Learned estimates of DFT results for real and hypothetical materials (not first-principles results)

an ML model of the study of a defect (r2SCAN, against HSE06's band edges) gives an interstitial H atom in triclinic Hf7TiO16 [P1] (remark: further charges may be stable) an E_form (mid-gap Fermi level, growth conditions favoring the defect) of 0.35 eV.